A fitted model's guesses

ML-hybrid DFT (HSE06) run on BaHg3Te4 (No. 121) finished: refractive index anisotropy (Δn) = 0.137